Estimated by a model fitted to DFT

| formula | symmetry | system | functional | result |
|---|---|---|---|---|
| wurtzite GaN | P63mc | C on Ga's site next to Ca on Ga's site | ML-estimated HSE06 | binding energy for E_F pinned at the valence band's top 1.33 eV |
| Ti | P63/mmc | substitutional O on the Ti sublattice diffusing with a Ti vacancy, hcp | ML-estimated r2SCAN | rate-limiting migration barrier 1.23 eV |